Estimated by a model fitted to DFT

We ran ML-estimated hybrid DFT (HSE06) on the Co-Si pair (Coᵢ–Si_Hf) in ferroelectric orthorhombic HfO₂ (remark: shallow levels aren't counted) and found that its (3+/2+) CTL above the VBM is 1.81 eV.
We ran ML-hybrid DFT (HSE06) on interstitial Ni next to interstitial Si in diamond cubic Si [Fd-3m] (remark: shallow levels aren't counted) and found that its acceptor ionization energy (0/−) is 1.04 eV.
We ran ML-estimated hybrid DFT (HSE06) on the Sn-Mg pair (Sn_B–Mg_B) in h-BN [P6₃/mmc, no. 194] (remark: shallow levels aren't counted) and found that its (2+/+) CTL above the VBM is 0.44 eV.
We ran surrogate hybrid DFT (HSE06) on a defect pair of vanadium in an interstitial position and a N vacancy in wurtzite AlN [P6₃mc, no. 186] (remark: shallow levels aren't counted) and found that its (2+/+) CTL above the VBM is 2.77 eV.
We ran surrogate hybrid DFT (HSE06) on S on O's site next to interstitial Co in wurtzite ZnO [P63mc] (remark: shallow levels aren't counted) and found that its (3+/2+) CTL above the VBM is 0.31 eV.
When Ge on Be's site next to Ti on Be's site in wurtzite BeO [P63mc] is calculated with ML-predicted hybrid DFT (HSE06) (remark: shallow levels aren't counted), the (3+/2+) CTL above the VBM is 3.69 eV.
When the C-As pair (C_Si–As_N) in beta-Si₃N₄ is calculated with ML-estimated hybrid DFT (HSE06) (remark: shallow levels aren't counted), the (2+/+) CTL above the VBM is 1.1 eV.
We ran ML-predicted hybrid DFT (HSE06) on the Zr-As pair (Zr_Ga–As_O) in beta-Ga₂O₃ [C2/m, no. 12] (remark: shallow levels aren't counted) and found that its (2+/+) CTL above the VBM is 2.1 eV.
We ran ML-hybrid DFT (HSE06) on the Na-Ge pair (Na_Y–Ge_Y) in C-type Y₂O₃ (remark: shallow levels aren't counted) and found that its (+/0) CTL above the VBM is 0.99 eV.
We ran ML-hybrid DFT (HSE06) on the F-Mg pair (Fᵢ–Mg_C) in 4H-SiC (remark: shallow levels aren't counted) and found that its (2+/+) CTL above the VBM is 0.63 eV.